Rough figures, taken from calculations and perturbed at random

approximate HSE06 gives F on O's site in monoclinic HfO2 a 0/-1 charge-state transition energy above the VBM of 5.77 eV. approximate HSE06 gives the 1NN complex of the O monovacancy with the S_O substitutional defect in β-Ga2O3 a binding energy (positive if they attract) (S_O(0) + v_O(0) → S_O–v_O(0)) of -0.13 eV. approximate HSE06 gives a single Si vacancy paired with B on the C sublattice at nearest-neighbour distance in 4H-SiC (space group P63mc) (remark: B_C–v_Si(0) can rearrange into a lower defect; B_C–v_Si can rearrange into a lower defect) a thermodynamic +3/0 level above the valence band of 0.14 eV. approximate HSE06 predicts that a complex of Ga on the Al site and Y substituting for Al in alpha-Al2O3 has an energy released by the reaction Ga_Al(0) + Y_Al(+1) → Ga_Al–Y_Al(+1) of 0.51 eV. approximate r2SCAN predicts that interstitial N diffusion in LaAlO3 (space group R-3c) (rhombohedral, charge -1) has a migration barrier (in all three dimensions) of 1.09 eV. approximate HSE06 gives the 1NN complex of Ge at a site normally held by Si with Ge at a site normally held by Si in diamond cubic Si (space group Fd-3m) a binding energy when E_F lies at mid-gap of 0.28 eV.